Estimates from a network trained on simulations for materials that may not exist (not first-principles results)

ML-HSE06 hybrid DFT run on olivine Fe2SiSe4 finished: optical permittivity ε_opt = 7.5
ML-r2SCAN and r2SCAN+rVV10 run on SnSi2As4 (space group P-42m, no. 111) finished: optical permittivity ε_opt = 14
ML-HSE06 hybrid DFT run on CuReO3 (space group Pnma) finished: optical permittivity ε_opt = 10
ML-r2SCAN meta-GGA run on gadolinium oxysulphide (space group P-3m1, no. 164) finished: r2SCAN electronic dielectric constant = 4.9
ML-r2SCAN meta-GGA run on TlErSe2 (space group R-3m) finished: r2SCAN electronic dielectric constant = 7.4
ML-r2SCAN meta-GGA run on Na6HfNpF16 (space group P21/c) finished: r2SCAN electronic dielectric constant = 2.2
ML-r2SCAN meta-GGA run on Mn3Se2S (space group Pnma, no. 62) finished: r2SCAN electronic dielectric constant = 6.8
ML-r2SCAN meta-GGA run on TiLi2N2 (space group P-3m1, no. 164) finished: optical permittivity ε_opt = 9
ML-r2SCAN meta-GGA run on cadmium aluminum sulfide (space group I-4, no. 82) finished: optical permittivity ε_opt = 4.6
ML-r2SCAN and r2SCAN+rVV10 run on Bi2Na8Se (space group Immm, no. 71) finished: optical permittivity ε_opt = 8
ML-HSE06 hybrid DFT run on tin(II) tungstate (space group P2_1/c, no. 14) finished: optical permittivity ε_opt = 5.1
ML-HSE06 hybrid DFT run on Pb3Na2Cl8 (space group C2/m, no. 12) finished: optical permittivity ε_opt = 3.2